According to ML-r²SCAN+rVV10, one calcium and one barium atom with their lattice sites swapped in intermetallic BaCaZnBi2 (Cmm2) (charge: 0) has a close anti-site pair energy of 0.50 eV.